{"compound": "Li2PdO2", "space_group": "Immm", "system": "interstitial H atom (H_i), optimal growth conditions for forming the defect", "method": "ML-r2SCAN with HSE06 band edges", "remark": "further charges may be stable", "E_f(q = 0, E_F = E_VBM) [eV]": 2.37}
{"compound": "MgCd2Se3", "space_group": "Imm2", "system": "Mg antisite on the Cd site (MgCd), optimal growth conditions for forming the defect", "method": "ML-r2SCAN+rVV10 with HSE06 band edges", "remark": "further charges may be stable", "E_f(q = 0, E_F = E_VBM) [eV]": 0.04}
{"compound": "Ba2CuSi2O7", "space_group": "C2/c", "system": "Cu antisite on the Ba site (CuBa), optimal growth conditions for forming the defect", "method": "ML-r2SCAN with HSE06 band edges", "remark": "further charges may be stable", "E_f(q = 0, E_F = E_VBM) [eV]": 1.62}
{"compound": "Y3InSe6", "space_group": "R3", "system": "interstitial Se (Se_i), optimal growth conditions for forming the defect", "method": "ML-r2SCAN+rVV10 with HSE06 band edges", "remark": "further charges may be stable", "E_f(q = 0, E_F = E_VBM) [eV]": 1.22}
{"compound": "BaSi7As10", "space_group": "P1", "system": "Y on Ba's site, in the growth that favours it most", "method": "ML-r2SCAN with HSE06 band edges", "remark": "further charges may be stable", "E_f(q = 0, E_F = E_VBM) [eV]": 1.82}
{"compound": "Cu2InBSe4", "space_group": "I-4", "system": "Ir-for-In substitution (IrIn), optimal growth conditions for forming the defect", "method": "ML-r2SCAN with HSE06 band edges", "remark": "further charges may be stable", "E_f(q = 0, E_F = E_VBM) [eV]": 1.54}
{"compound": "ordered Mg0.25Zn0.75Se", "space_group": "P-43m", "system": "Li-for-Zn substitution (LiZn), optimal growth conditions for forming the defect", "method": "ML-r2SCAN with HSE06 band edges", "remark": "further charges may be stable", "E_f(q = 0, E_F = E_VBM) [eV]": 1.12}
{"compound": "RuP3", "space_group": "P-1", "system": "Se-for-P substitution (SeP), optimal growth conditions for forming the defect", "method": "ML-r2SCAN with HSE06 band edges", "remark": "further charges may be stable", "E_f(q = 0, E_F = E_VBM) [eV]": 1.49}
{"compound": "lutetium orthotantalate", "space_group": "P2/c", "system": "Lu antisite on the Ta site (LuTa), optimal growth conditions for forming the defect", "method": "ML-r2SCAN with HSE06 band edges", "remark": "further charges may be stable", "E_f(q = 0, E_F = E_VBM) [eV]": 3.69}
{"compound": "scandium sesquiselenide", "space_group": "C2/m", "system": "La-for-Sc substitution (LaSc), optimal growth conditions for forming the defect", "method": "ML-r2SCAN with HSE06 band edges", "remark": "further charges may be stable", "E_f(q = 0, E_F = E_VBM) [eV]": 0.98}
{"compound": "CaB2C2", "space_group": "I4/mcm", "system": "La-for-Ca substitution (LaCa), optimal growth conditions for forming the defect", "method": "ML-r2SCAN with HSE06 band edges", "remark": "further charges may be stable", "E_f(q = 0, E_F = E_VBM) [eV]": 0.13}
{"compound": "ZnMg2Te3", "space_group": "Cmc21", "system": "Zn antisite on the Mg site (ZnMg), optimal growth conditions for forming the defect", "method": "ML-r2SCAN+rVV10 with HSE06 band edges", "remark": "further charges may be stable", "E_f(q = 0, E_F = E_VBM) [eV]": 0.03}
{"compound": "Ga4SnGeTe2", "space_group": "I-42m", "system": "Ge on Ga's site, in the growth that favours it most", "method": "ML-r2SCAN+rVV10 with HSE06 band edges", "remark": "further charges may be stable", "E_f(q = 0, E_F = E_VBM) [eV]": 1.33}
{"compound": "Ba2SrWO6", "space_group": "R-3", "system": "Cl on O's site, in the growth that favours it most", "method": "ML-r2SCAN with HSE06 band edges", "remark": "further charges may be stable", "E_f(q = 0, E_F = E_VBM) [eV]": 2.09}
{"compound": "BaB2C2", "space_group": "I4/mcm", "system": "interstitial C (C_i), optimal growth conditions for forming the defect", "method": "ML-r2SCAN with HSE06 band edges", "remark": "further charges may be stable", "E_f(q = 0, E_F = E_VBM) [eV]": 3.39}
{"compound": "silver gallium disulfide", "space_group": "I-42d", "system": "As-for-S substitution (AsS), optimal growth conditions for forming the defect", "method": "ML-r2SCAN with HSE06 band edges", "remark": "further charges may be stable", "E_f(q = 0, E_F = E_VBM) [eV]": 0.91}
{"compound": "CaGeF4", "space_group": "I41/a", "system": "Ca on Ge's site, in the growth that favours it most", "method": "ML-r2SCAN with HSE06 band edges", "remark": "further charges may be stable", "E_f(q = 0, E_F = E_VBM) [eV]": 0.31}
{"compound": "FeSi2", "space_group": "Cmce", "system": "In on Si's site, in the growth that favours it most", "method": "ML-r2SCAN with HSE06 band edges", "remark": "further charges may be stable", "E_f(q = 0, E_F = E_VBM) [eV]": 2.79}
{"compound": "CaAgSbTe3", "space_group": "P21/m", "system": "Mg-for-Sb substitution (MgSb), optimal growth conditions for forming the defect", "method": "ML-r2SCAN+rVV10 with HSE06 band edges", "remark": "further charges may be stable", "E_f(q = 0, E_F = E_VBM) [eV]": 0.76}
{"compound": "C4Ge3O12", "space_group": "Pc", "system": "V on Ge's site, in the growth that favours it most", "method": "ML-r2SCAN with HSE06 band edges", "remark": "further charges may be stable", "E_f(q = 0, E_F = E_VBM) [eV]": 1.61}
{"compound": "Hf2ON2", "space_group": "P1", "system": "C-for-N substitution (CN), optimal growth conditions for forming the defect", "method": "ML-r2SCAN with HSE06 band edges", "remark": "further charges may be stable", "E_f(q = 0, E_F = E_VBM) [eV]": 2.76}
{"compound": "YZnAsO", "space_group": "P63", "system": "V on Zn's site, in the growth that favours it most", "method": "ML-r2SCAN with HSE06 band edges", "remark": "further charges may be stable", "E_f(q = 0, E_F = E_VBM) [eV]": 1.37}
{"compound": "Ca2Si", "space_group": "Pnma", "system": "Pd on Ca's site, in the growth that favours it most", "method": "ML-r2SCAN with HSE06 band edges", "remark": "further charges may be stable", "E_f(q = 0, E_F = E_VBM) [eV]": 1.86}
{"compound": "ordered GaSb0.125As0.875", "space_group": "F-43m", "system": "Si-for-Sb substitution (SiSb), optimal growth conditions for forming the defect", "method": "ML-r2SCAN with HSE06 band edges", "remark": "further charges may be stable", "E_f(q = 0, E_F = E_VBM) [eV]": 0.49}
{"compound": "Ba3RaAlGa3F20", "space_group": "P-1", "system": "interstitial F (F_i), optimal growth conditions for forming the defect", "method": "ML-r2SCAN with HSE06 band edges", "remark": "further charges may be stable", "E_f(q = 0, E_F = E_VBM) [eV]": 2.00}
{"compound": "InAlSb2", "space_group": "P-4m2", "system": "Mg on Al's site, in the growth that favours it most", "method": "ML-r2SCAN+rVV10 with HSE06 band edges", "remark": "further charges may be stable", "E_f(q = 0, E_F = E_VBM) [eV]": 0.67}
{"compound": "SrLaAsSe", "space_group": "R3m", "system": "F on Se's site, in the growth that favours it most", "method": "ML-r2SCAN+rVV10 with HSE06 band edges", "remark": "further charges may be stable", "E_f(q = 0, E_F = E_VBM) [eV]": 0.85}
{"compound": "CuPtSbSe3", "space_group": "P212121", "system": "interstitial Sb, in the growth that favours it most", "method": "ML-r2SCAN with HSE06 band edges", "remark": "further charges may be stable", "E_f(q = 0, E_F = E_VBM) [eV]": 2.82}
{"compound": "lithium dimolybdate", "space_group": "P-1", "system": "O monovacancy (VO), optimal growth conditions for forming the defect", "method": "ML-r2SCAN with HSE06 band edges", "remark": "further charges may be stable", "E_f(q = 0, E_F = E_VBM) [eV]": 2.72}
{"compound": "thorium(IV) oxide", "space_group": "P21/c", "system": "Nb-for-Th substitution (NbTh), optimal growth conditions for forming the defect", "method": "ML-r2SCAN with HSE06 band edges", "remark": "further charges may be stable", "E_f(q = 0, E_F = E_VBM) [eV]": 1.56}
{"compound": "ordered Mg0.4Cd0.6Te0.2S0.8", "space_group": "I-4m2", "system": "Fe-for-Mg substitution (FeMg), optimal growth conditions for forming the defect", "method": "ML-r2SCAN+rVV10 with HSE06 band edges", "remark": "further charges may be stable", "E_f(q = 0, E_F = E_VBM) [eV]": 0.28}